Machine-learning estimates, not calculations

With estimated HSE06, we obtain for Mg replacing a Hf atom beside Be in place of one Hf atom in o-HfO2 [Pca21] (remark: shallow levels aren't counted) a ε(-1/-2) − E_V of 1.6 eV.